Output of a DFT surrogate for real and hypothetical materials (not calculations)

Formula	Symmetry	Theory	Result
tetragonal Fe₉In₃Ca₄Sr₂	I4mm	ML-r2SCAN	T_D 270 K
orthorhombic SrGe₆As₆Os₄Pt₄	Pna2₁	ML-GW (G₀W₀@r2SCAN)	estimated smallest same-k valence-to-conduction gap with SOC 0.89 eV